Estimates, from a fitted model

# ML-estimated bandgap [electron volts]
Sn0.912Hf0.048Co0.01Mo0.03O2: 3.83
BaKCO₃F: 6.29
Cs₂SnI₅.₇Br₀.₃: 1.27
Tl₀.₁Ne₀.₉: 13.03
Ge₂OS: 1.86
Pb₂Sb₂Se₃O₂: 0.91
SnIn₂Sc₂Na₂S₉: 2.13
CdAg2F4: 3.80
Ca₁₀Ge₁₆B₅.₄Bi₀.₆O₅₁: 5.23
Al₀.₆₉Ga₀.₃₁P: 2.43
LiSrB₅O₉: 6.25
F-43m MnZnS2: 3.40
RuSi₀.₇₆Ge₀.₂₄: 0.23
Li₂W₀.₉₂Mo₀.₀₈O₄: 4.47
Li₃In₀.₉Ga₀.₁P₂: 1.95
Cs₂SnI₅.₈₃Br₀.₁₇: 1.29
Zn₀.₉₇Co₀.₀₃I₂O₆: 3.55
LuRbTe₂: 2.49
V₄Na₂S₄O₁₉: 2.22
Zn₂CuP₂: 1.11
BaAu₂Se₂ (#141): 2.22
IrGe₀.₄P₁.₆: 0.87
Sn0.58Ca0.42Se: 1.23
In₅LiO₈: 3.49
GaHg₂CuS₄ (#82): 1.07
Cs₂Ba₀.₄Pb₂.₆C₃O₉F₂: 4.21
K6ZnSe4: 2.76
Cd₀.₁Hg₀.₉Te: 0.15
Bi2IBr0.11Cl0.89O2: 1.87
NaCu₅Se₁₂ (#4): 1.03
Na₂ZnGe₁.₈Sb₀.₂Se₆: 2.26
Cd₄MgTe₅: 1.84